According to ML-r2SCAN+rVV10, BaTe(100)/BaS(100) (remark: this method failed a lab check) has a work of separation of 0.52 J m-2. According to ML-r2SCAN+rVV10, the Ir(111)/β-gallia-structured Ga2O3(010) interface (remark: this method failed a lab check) has a work of separation of 2.09 J m-2. According to ML-r2SCAN with HSE06 band edges, Br_O in rhombohedral Nb3TiO6 in R-3, no. 148 (in the growth limit that most favours this defect) (remark: further charges may be stable) has a defect formation enthalpy with the Fermi energy at midgap of 1.85 eV. According to ML-r2SCAN, HfZr12In3 in I4/mmm has an incompressibility of 97 GPa. According to ML-r2SCAN+rVV10, Fe3Al2Si4(010)/BaS(100) (remark: this method failed a lab check) has a work of separation of 1.04 J m-2. At the ML-r2SCAN+rVV10 level, the orthorhombic Ag3AsS4(0 1 0) surface in Pnma, no. 62 shows an ionisation energy of 5.78 eV. According to ML-r2SCAN with HSE06 band edges, V3Pd on Si(111) (remark: this method failed a lab check) has a Schottky barrier height for electrons of 0.43 eV. At the ML-r2SCAN level, Mg4AgAu2 in R-3m shows a bare plasma frequency ω_pl of 6.19 eV.